Estimated by a model fitted to DFT

D022 NbGa3(112) grown on marcasite-type NiSb2(010); estimated r2SCAN+rVV10; work of interfacial separation 1.59 J/m^2
trigonal CaZn2As2(0001) grown on hexagonal AlN(0001)A; estimated r2SCAN+rVV10; work of interfacial separation 1.94 J/m^2
orthorhombic ThSe2(100) grown on trigonal Te(10-10); estimated r2SCAN+rVV10; work of interfacial separation 0.21 J/m^2
Sr(111)–La-ended X1 oxyorthosilicate-type La2SiO5(010) interface; estimated r2SCAN+rVV10 (remark: this method failed a lab check: a work of adhesion's change between two substrates); work of separation (WoS) 0.76 J/m^2
rhombohedral RbNdS2(10-11) grown on monoclinic PaOBr3(10-1); estimated r2SCAN+rVV10; work of interfacial separation 0.4 J/m^2
orthorhombic Sr2PdO3(001) grown on trigonal SnSe2(0001); estimated r2SCAN+rVV10; work of interfacial separation 0.53 J/m^2
tetragonal NbAs(101) grown on body-centered tetragonal In(110); estimated r2SCAN+rVV10; work of interfacial separation 1.86 J/m^2
P41212 Ti5Si4(001) on Im-3m Ta(100); estimated r2SCAN+rVV10; work of interfacial separation 4.33 J/m^2
P63/mmc Cd(0001) on Cmcm Ta3N5(001); estimated r2SCAN+rVV10 (remark: this method failed a lab check: work of separation); work of interfacial separation 0.95 J/m^2
hexagonal Zn(0001) grown on orthorhombic BaCl2(001); estimated r2SCAN+rVV10 (remark: this method failed a lab check: work of separation); work of interfacial separation 0.39 J/m^2
orthorhombic Gd3NbO7(010) grown on cubic Sc4C3(100); estimated r2SCAN+rVV10; work of interfacial separation 2.27 J/m^2
hexagonal NbB2(10-11) grown on cubic ScPt(111); estimated r2SCAN+rVV10; work of interfacial separation 2.88 J/m^2
I4/m Zr5Te4(100) on F-43m ScNiBi(110); estimated r2SCAN+rVV10 (remark: this method failed a lab check: work of separation); work of interfacial separation 0.83 J/m^2
WC-type ZrTe(10-10) grown on tetragonal CuInS2(101); estimated r2SCAN+rVV10 (remark: this method failed a lab check: work of separation); work of interfacial separation 0.32 J/m^2
fcc Ag(111) grown on rhombohedral BiI3(0001); estimated r2SCAN+rVV10 (remark: this method failed a lab check: work of separation); work of interfacial separation 0.45 J/m^2
hexagonal Sm(0001) grown on orthorhombic AuSn4(001); estimated r2SCAN+rVV10; work of interfacial separation 2.41 J/m^2
Ir(001)–MnP-type IrSi(011) interface; estimated r2SCAN+rVV10 (remark: this method has passed no lab check, and failed one on pairs that react); work of separation (WoS) 4.48 J/m^2
MAX-phase Zr2InN(0001) grown on orthorhombic Hf3AlN(001); estimated r2SCAN+rVV10; work of interfacial separation 3.6 J/m^2
I41/a CaZnF4(001) on I4/mmm Na2HgO2(001); estimated r2SCAN+rVV10; work of interfacial separation 0.43 J/m^2
Fd-3m C(110) on P3121 GeO2(01-11); estimated r2SCAN+rVV10; work of interfacial separation 1.51 J/m^2
cubic LaPb3(111) grown on fcc Cu(111); estimated r2SCAN+rVV10; work of interfacial separation 2.03 J/m^2
rhombohedral MgTiO3(01-12) grown on rhombohedral IrF3(01-12); estimated r2SCAN+rVV10; work of interfacial separation 2.2 J/m^2
cubic TiRu(100) grown on cubic ZrMo2(110); estimated r2SCAN+rVV10; work of interfacial separation 5.24 J/m^2
CsCl-type SmRh(111) grown on L12 ThRh3(111); estimated r2SCAN+rVV10; work of interfacial separation 3.48 J/m^2
hexagonal ZrB2(10-11) grown on tetragonal Nb3B2(110); estimated r2SCAN+rVV10; work of interfacial separation 4.5 J/m^2
rhombohedral Ni3Se2(11-20) grown on fcc Pb(111); estimated r2SCAN+rVV10; work of interfacial separation 1.95 J/m^2
monoclinic MoO2(010) grown on L12 CuAu3(111); estimated r2SCAN+rVV10; work of interfacial separation 1 J/m^2
C40 TaGe2(0001) grown on rhombohedral GeSb2Te4(0001); estimated r2SCAN+rVV10 (remark: this method failed a lab check: work of separation); work of interfacial separation 1.05 J/m^2
Ni(001) on Si-ended CoSi(111) (FeSi structure); estimated r2SCAN+rVV10 (remark: this method has passed no lab check, and failed one on pairs that react); work of separation (WoS) 4.32 J/m^2
cubic Fe3O4(111) grown on tetragonal TiAl(101); estimated r2SCAN+rVV10; work of interfacial separation 3.09 J/m^2
monoclinic Ir4Si5(100) grown on rhombohedral RbErS2(0001); estimated r2SCAN+rVV10 (remark: this method failed a lab check: work of separation); work of interfacial separation 0.37 J/m^2
cubic ScSe(100) grown on hexagonal WC(10-10); estimated r2SCAN+rVV10; work of interfacial separation 2.67 J/m^2